Estimates, from a fitted model

Columns: ML-estimated a-axis lattice constant [Å]; ML-estimated formation enthalpy [eV atom⁻¹]; ML-estimated fusion temperature [K]
R-3 Cs0.73Rb1.27SnCu3F12 is 8.48 -2.41 996
Ba0.4Cd0.6Te (Fm-3m, No. 225) is 6.78 -1.10 1269
Mn3STa2 (P6_3/mmc, No. 194) is 5.035 -0.45 1924
KGa(NH2)4 (P4/n, No. 85) is 8.05 -0.37 626
Nb5Si (P4/mmm, No. 123) is 5.057 -0.28 2189
cesium hexafluoronickelate(IV) (Cs2NiF6) (Fm-3m, No. 225) is 9.33 -2.34 749
SiB2Ir (I-4m2, No. 119) is 3.818 -0.24 1641
P63/mmc DyZnIn is 4.942 -0.53 1417
Ga3Sb7 (Im-3m, No. 229) is 9.59 -0.12 745
YbCo2SbO6 (R3, No. 146) is 5.619 -2.07 1852
TmFe2B2C (I4/mmm, No. 139) is 3.606 -0.46 1968
P-31c KLuNb6Cl18 is 9.91 -1.68 942
kesterite CdAg2SnS4 is 5.813 -0.44 1167
Zn1.24Co1.76O4 (Fd-3m, No. 227) is 7.55 -1.52 1888
P63/mcm Ti2Hf3In3 is 7.52 -0.29 1710
I4/mmm DyRh2Sn2 is 4.311 -0.80 1800
V2.24Mo0.76Si (Pm-3n, No. 223) is 6.63 -0.48 2226
R-3m EuCu4P2 is 4.308 -0.53 1291
Ba0.16O3Sr0.84Ti (Pm-3m, No. 221) is 3.974 -3.46 2197
beryllium selenate (BeSeO4) (I-4, No. 82) is 4.718 -1.55 935
Ce25Ni49Ga33 (P-6m2, No. 187) is 5.237 -0.56 1303
I4/mmm Ca0.26K0.74Fe2As2 is 3.925 -0.42 1347
NiSnP2 (Im-3, No. 204) is 7.79 -0.29 1016
Hf0.95V0.05B2 (P6/mmm, No. 191) is 3.126 -1.09 3519
K3CsRe2O9 (P6_3/mmc, No. 194) is 6.69 -1.99 994
Sm2WO6 (I-4c2, No. 120) is 6.37 -3.23 2225
R3m Ta0.36Mo0.64S2 is 3.179 -1.05 1540
P4/mmm Pt5CdGe is 3.982 -0.31 1493
Li0.9Ag0.1LaTe2 (I-42d, No. 122) is 8.16 -1.54 1461
NdZrFe11 (I4/mmm, No. 139) is 8.86 -0.07 1574
CuAl0.07Ga0.93Te2 (I-42d, No. 122) is 6.023 -0.37 1098
Pd3Bi1.8Sb0.2S2 (I2_13, No. 199) is 9.23 -0.40 961